A fitted model's guesses.

ML-DFT (r2SCAN) run on CoSi34Ge26P2Rh (Pm) finished: energy of formation = 0.03 eV/atom
ML-hybrid DFT (HSE06) run on C36Co3GaSi33 (Cm) finished: predicted band gap = 1.29 eV
ML-DFT (r2SCAN) run on francium osmium oxide FrOs2O6 (Fd-3m), neutral francium vacancy (V_Fr), Fr-rich finished: defect formation energy = 3.97 eV
ML-hybrid DFT (HSE06) run on Mg5P6Sn3Te2 (I-43m), substitutional samarium on the tellurium site (Sm_Te) (remark: further charges may be stable; 4f levels left out) finished: transition level above valence band (+1/0) = 1.12 eV
ML-r2SCAN+rVV10 with HSE06 band edges run on Ba(110) on YTaO4(−111) (M′-fergusonite structure) finished: electron barrier = 0.73 eV
an ML model of a dielectric-dependent hybrid with spin–orbit coupling run on SrTiO3–Ba0.5Sr0.5Hf0.25Ti0.75O3 heterointerface, (001) orientation, at the in-plane lattice constant of Sr0.5Pb0.5TiO3 (remark: this method failed a lab check) finished: electron barrier from the first layer into the second = -0.11 eV
ML-DFT (r2SCAN) run on intermetallic Zr3PdRu (Pmma), (100) face finished: work function = 3.89 eV
ML-r2SCAN+rVV10 run on NiTe2 (P-3m1) (remark: without LO-TO splitting) finished: top optical phonon = 216 cm-1
ML-DFT (PBEsol) run on B2Ba2CaS6 (C2/m) finished: predicted band gap = 1.87 eV
ML-r2SCAN+rVV10 with HSE06 band edges run on cubic Li(100) on a cubic PbSe(110) substrate (remark: this method failed a lab check) finished: electron barrier = -0.37 eV
ML-r2SCAN+rVV10 run on a-Al2O3-MgO-TiO2 (25.8 mol% Al2O3 and 25.2 mol% TiO2, balance MgO) (remark: a learned potential made the glass) finished: formation energy = -3.16 eV/atom
ML-DFT (r2SCAN) run on Cu2Ta2O7 (Fd-3m) finished: static permittivity = 106
ML-r2SCAN+rVV10 run on amorphous Zr81Ni19 oxide (remark: a learned potential made the glass) finished: density = 5.58 g/cm³
ML-DFT (r2SCAN) run on scandium indium silver chloride ScInAg3Cl7 (C2/m) finished: shear modulus = 6.5 GPa
ML-DFT (r2SCAN) run on CdS(000-1) covered by Ta2C finished: interface energy = 0.08 J/m²
ML-r2SCAN+rVV10 run on cesium potassium osmium bromide CsKOsBr6 (R3m) finished: predicted band gap = 0.35 eV
ML-r2SCAN+rVV10 with HSE06 band edges run on Pmc21 AlGaN2(010) [wurtzite (10-10)] on Fm-3m ZrO2(110) finished: valence offset (film less substrate) = 1.24 eV
ML-DFT (r2SCAN) run on Cu2Ge (P-62m), Cu and Ge on each other's sites, charge: 0 finished: energy to exchange two nearby atoms = 0.52 eV
ML-DFT (r2SCAN) run on lead calcium titanium oxide Pb2CaTi2O7 (I4/mmm) finished: energy of formation = -2.65 eV/atom
ML-DFT (r2SCAN) run on Cu (Fm-3m), dilute Hf solute finished: heat of solution from its element = 0.60 eV
ML-r2SCAN+rVV10 with HSE06 band edges run on tetragonal PdHg(110) on a rhombohedral Zn2SiO4(21-31) substrate (remark: this method failed a lab check) finished: electron barrier = 2.08 eV
ML-DFT (r2SCAN) run on HoAlGe (Cmcm) finished: shear modulus = 63 GPa
ML-r2SCAN+rVV10 with HSE06 band edges run on tetragonal CuAl2(110) on a cubic Cs2ZrCl6(100) substrate (remark: this method failed a lab check) finished: electron barrier = 1.29 eV
ML-r2SCAN+rVV10 run on stack of two Co2PdSe4 monolayers (remark: this method failed a lab check) finished: work of separation = 0.570 J/m²
ML-DFT (r2SCAN) run on AgClO2Sr2 (R-3m) finished: predicted band gap = 3.27 eV
ML-DFT (r2SCAN) run on TlAgBe2As2S6 (I222), (010) surface finished: ionization energy = 5.81 eV
ML-hybrid DFT (HSE06) run on O12Rb2S3Zn2 (P2_13) finished: static permittivity = 7.6
ML-r2SCAN+rVV10 run on Ga(010)/ML BiOI junction finished: unrelaxed work of separation = 0.26 J/m²
ML-DFT (r2SCAN) run on ScTi4N4 (P2/c) finished: plasma frequency = 3.27 eV
ML-DFT (r2SCAN) run on SrGd2O4 (Pnma), neutral Gd vacancy, Gd-rich finished: defect formation energy = 12.61 eV
ML-r2SCAN+rVV10 run on cubic Nb(110) on tetragonal KAlF4(001) (remark: this method failed a lab check) finished: work of separation = 0.15 J/m²
ML-r2SCAN with HSE06 band edges run on NbPt2 on GaSb(001) (remark: this method failed a lab check) finished: electron barrier = 0.43 eV